amorphous 65.1ZnO-18.3Ga2O3-10.7SiO2-5.9WO3 (mol%) was studied in ML-r2SCAN+rVV10 (remark: a learned potential made the glass), where its Young's modulus E equals 89 GPa. the BaTiO3/BaTi0.5Zr0.5O3 heterojunction (substrate: AgNbO3(001)) was studied in an ML model of a dielectric-dependent hybrid with spin–orbit coupling (remark: this method failed a lab check), where its VBO (BaTiO3 − BaZr0.5Ti0.5O3) equals 0.47 eV. Within ML-DFT-r2SCAN, a-SiO2/(Ac,Tm)O_x/a-HfO2 (Ac:Tm = 50:50 in the interlayer) (remark: a learned potential made the glass; this method failed a lab check; the HfO2 is largely crystalline) is found to have a ΔV_T of -0.433 V. Within ML-r2SCAN+rVV10, amorphous In54P31Ga15 oxide (remark: a learned potential made the glass) is found to have a mass density of 5.21 g/cm3. the Cd(10-10)/single-layer MoS2 junction was studied in ML-r2SCAN+rVV10 with HSE06 band edges (remark: this method failed a lab check), where its Φ_Bn equals 0.35 eV. A Se interstitial (Se_i) in TeSe2 in P-3, trigonal (in the growth environment that most promotes this defect) was studied in ML-r2SCAN with HSE06 band edges (remark: further charges may be stable), where its defect formation energy E^f for a mid-gap Fermi level equals 0.89 eV. Ba12AlBiPd2Se13 in Cmc2_1, orthorhombic was studied in ML-r2SCAN+rVV10, where its lattice contribution to the thermal conductivity at room temperature (directional average, single isotope per element, r2SCAN + BTE) equals 0.99 W/(m K). LaFeIrP2 in I-4m2, tetragonal was studied in ML-DFT-r2SCAN, where its bulk modulus B equals 114 GPa. crystalline IrRu in contact with a-HfO2 was studied in ML-DFT-r2SCAN (remark: a learned potential made the glass; this method failed a lab check), where its WF_eff equals 4.79 eV. Within ML-DFT-r2SCAN, CsBS3O11 in P2_1/c, monoclinic (remark: without LO-TO splitting) is found to have an ω_max(Γ) of 1425 1/cm. Sc3InGa3 in Cmcm, orthorhombic was studied in ML-DFT-r2SCAN, where its ρ(300 K) equals 59 μΩ·cm. Within ML-DFT-HSE06, the (20-1) surface of AsSb2Se4F in C2/m (from the bulk band edges) is found to have an IP of 5.54 eV. Within ML-DFT-r2SCAN, Zr8Co3Au in Pmmn, orthorhombic is found to have a bulk modulus B of 119 GPa. Within ML-r2SCAN+rVV10, monolayer SnS on Rh(100) is found to have an unrelaxed separation energy per unit area of 3.02 J/m^2. the Ta(110)/single-layer MoSi2N4 junction was studied in ML-r2SCAN+rVV10, where its unrelaxed separation energy per unit area equals 0.35 J/m^2. Nb(110)/CaTiO3(001) was studied in ML-r2SCAN+rVV10 with HSE06 band edges, where its Φ_Bn equals -0.02 eV. Within ML-r2SCAN+rVV10, SnSc2Se4 in Pnma is found to have an electron band mass of 0.83 m0. the Pm-3n Nb3Ge(110)/P-6m2 InSe(0001) interface was studied in ML-r2SCAN+rVV10 with HSE06 band edges (remark: this method failed a lab check), where its Φ_Bn equals 0.77 eV. a-SiO2/(Yb,Sc)O_x/a-HfO2 (Yb:Sc = 75:25 in the interlayer) was studied in ML-DFT-r2SCAN (remark: a learned potential made the glass; this method failed a lab check; the HfO2 is largely crystalline), where its ΔV_T equals -0.225 V. Within ML-DFT-r2SCAN, the (105) surface of Mg6Al8Cd3Au21 in I4/mmm is found to have a work function φ of 4.43 eV. Within ML-r2SCAN+rVV10, HfSe2I2 in C2/m, monoclinic is found to have a formation energy per atom of -0.98 eV per atom. Within ML-DFT-r2SCAN, SrTiO3 in P-1, triclinic (T = 300 K) is found to have a κ_lat without phonon-isotope scattering of 2.40 W/(m K). A (151) slab of CrGaGe in Cmcm, orthorhombic was studied in ML-DFT-r2SCAN, where its work function φ equals 4.32 eV. LaSn3 on diamond(111) was studied in ML-r2SCAN with HSE06 band edges (remark: this method failed a lab check), where its Φ_Bn equals 4.07 eV. amorphous Si0.58Mg0.42O0.5N0.72 was studied in ML-r2SCAN+rVV10 (remark: a learned potential made the glass), where its energy of formation ΔE_f equals -1.87 eV per atom. Within ML-DFT-r2SCAN, Y2Sc2BCl5 in C2/m, monoclinic is found to have an estimated energy band gap of 0.00 eV. the NbN(100)/single-layer phosphorene junction was studied in ML-r2SCAN+rVV10 with HSE06 band edges (remark: this method failed a lab check), where its Φ_Bn equals 0.16 eV. Within ML-DFT-r2SCAN, Sc2Cu4Au3 in P-3m1, trigonal is found to have a formation energy per atom of -0.36 eV per atom. BaPdGe2O7 in C2, monoclinic (T = 300 K) was studied in ML-DFT-r2SCAN, where its κ_lat without phonon-isotope scattering equals 4.6 W/(m K). Within ML-r2SCAN with hybrid band edges, a-Be2Ta2O7 in contact with 4H-SiC (remark: a learned potential made the glass; this method failed a lab check) is found to have a CBO (Be2Ta2O7 − 4H-SiC) of 0.54 eV. Pd9GaSb2 in P4/mmm, tetragonal was studied in ML-DFT-r2SCAN, where its Drude plasma energy ħΩ_p equals 2.70 eV. Within ML-r2SCAN+rVV10 with HSE06 band edges, the Tl(0001)/single-layer ZrSe2 junction (remark: this method failed a lab check) is found to have a Φ_Bn of 0.21 eV.